Surrogate-model predictions

NbIr3 (100)/HfW2 (110) interface / ML-predicted r²SCAN+rVV10 / work of separation per unit area: 5.7 J/m2
I4/mmm WSi2(001) on Pna21 ZnSiN2(100) / ML-predicted r²SCAN+rVV10 (remark: this method failed a lab check: work of separation) / work of separation per unit area: 2.7 J/m2